Estimates, from a fitted model

# ML-estimated band-gap energy [eV]; ML-estimated Young's modulus [GPa]
SrScNaS3 (No. 63) is 3.1 82
Na2W3Se3O16 is 3.8 66
Ge0.9Ga0.1O2 is 4.7 109
KSrIn2B3O9 is 3.8 93
Eu2Ti3Ge4Se13 is 1.0 53
HoKS3Tb is 2.7 81
NaGdTiO4 is 4.0 154
RbNd(CO3)2 is 5.8 64
Sr3Si(SbS4)2 is 2.1 48.6
Ga6Bi4Se0.9S14.1 is 1.9 50.1
K6Ta1.22Nb2.78S25 is 2.0 27.8
Si4P4N is 1.6 118
ZnAg2GeTe4 is 0.80 44.7
KCdSb is 0.33 34.7
MgSiP1.5N0.5 is 2.2 114
Cd0.6Mg0.4Cu2GeSe4 is 1.4 62